Surrogate-model predictions

We ran ML-estimated HSE06 hybrid DFT on diffusion of the Cd_C-V_C complex in 4H-SiC (P63mc) (charge state 0) and found that its migration barrier is 4.69 eV.

When Si migration by the interstitial mechanism in ZnTe (F-43m) (zinc-blende, charge +2) is calculated with ML-r2SCAN meta-GGA, the migration barrier is 0.71 eV.

When Au_i diffusion in anatase TiO2 (I41/amd) (charge state -1) is calculated with ML-estimated r2SCAN meta-GGA, the migration barrier is 0.99 eV.

When diffusion of the Se_Ta-V_Ta complex in rocksalt TaC (Fm-3m) is calculated with ML-r2SCAN meta-GGA, the migration barrier is 5.07 eV.

When diffusion of the Be_Sn-V_Sn complex in rutile SnO2 (P42/mnm) (charge state -6) is calculated with surrogate r2SCAN meta-GGA, the migration barrier is 1.76 eV.

We ran estimated HSE06 hybrid DFT on As_i diffusion in bulk 2H-WS2 (P63/mmc) (charge state 0) and found that its migration barrier is 0.7 eV.

When C migration by the interstitial mechanism in Y3Al5O12 (Ia-3d) (garnet, charge +4) is calculated with surrogate r2SCAN meta-GGA, the migration barrier is 1.46 eV.

We ran ML-r2SCAN meta-GGA on Sc_i diffusion in ZnO (zinc oxide) (charge state +1) and found that its migration barrier is 0.96 eV.

We ran ML-r2SCAN meta-GGA on Fe_i diffusion in Si (charge state +2) and found that its migration barrier is 0.75 eV.

We ran estimated HSE06 hybrid DFT on Cr migration by the interstitial mechanism in GeO2 (P42/mnm) (rutile, charge +2) and found that its migration barrier is 0.95 eV.

We ran estimated r2SCAN meta-GGA on diffusion of the Bi_Si-V_Si complex in fluorite-type NiSi2 (Fm-3m) and found that its migration barrier is 2.16 eV.